Machine-learning estimates, not calculations

* cubic HfRu(100)/cubic Ag(100): ML-predicted r²SCAN+rVV10 W_sep 3 J/m^2
* orthorhombic Ti₃B₄(001)/cubic Ta₃Al₂C(100): ML-predicted r²SCAN+rVV10 W_sep 4.51 J/m^2